Within ML-r²SCAN, Nb4HfO8 [#64] is found to have an incompressibility of 173 GPa.

The (110) surface of Cu3NbTe2Se2 [Cmm2] was studied in ML-r²SCAN+rVV10, where its ionization potential (IP) equals 4.61 eV.

Ge5ZnAl4 [P4/mmm] was studied in ML-r²SCAN, where its incompressibility equals 73 GPa.

Within ML-r²SCAN+rVV10, amorphous 81TiO2·19TeO2 (remark: a learned potential made the glass) is found to have a ρ of 4.27 g/cm^3.

Within ML-r²SCAN, a crystalline Ta3YN4/a-HfO2 gate stack (remark: a learned potential made the glass) is found to have a work of separation with slabs frozen at the interface geometry of 1.83 J/m^2.

TaMoN(001)/Ti2AlC(0001) was studied in ML-r²SCAN+rVV10 (remark: this method failed a lab check), where its separation work equals 3.28 J/m^2.

MoSi2N4 monolayer in contact with Td-MoTe2 was studied in ML-r²SCAN+rVV10 with HSE06 band edges (remark: this method failed a lab check), where its electron barrier height equals 1.03 eV.

Yb2LiI5 [#15] was studied in ML-r²SCAN, where its static dielectric constant equals 11.0.

Ag6Ge4Si6As12Se [#217] (temperature: 300) was studied in ML-r²SCAN, where its mean κ_lat at room temperature with no phonon–isotope scattering (r2SCAN phonon BTE) equals 0.54 W/mK.

NaBr(110) deposited on RbBr(110) was studied in ML-r²SCAN+rVV10 with HSE06 band edges, where its valence-band offset (NaBr minus RbBr) equals 0.10 eV.

Interstitial H in LaRhO3 [Pnma] was studied in ML-DD-RSH-CAM (remark: further charges may be stable), where its (+/0) donor level above the valence band equals 1.96 eV.

Within an ML model of a learned potential, amorphous Y66Si34 oxynitride with 35% N is found to have a ρ of 4.54 g/cm^3.

silicon tetraboride (SiB4) [#36] was studied in ML-r²SCAN, where its static dielectric constant equals 10.5.

K2Au2TiO4 [C222] was studied in ML-r²SCAN+rVV10, where its enthalpy of formation equals -1.80 eV per atom.

Within ML-r²SCAN+rVV10, Ag(001) on top of anti-CdI2-type Nb2C(01−11) (remark: this method failed a lab check) is found to have an ideal work of separation (W_sep) of 2.45 J/m^2.

an IrMg/a-HfO2 gate stack was studied in ML-r²SCAN (remark: a learned potential made the glass), where its work of separation with slabs frozen at the interface geometry equals 2.73 J/m^2.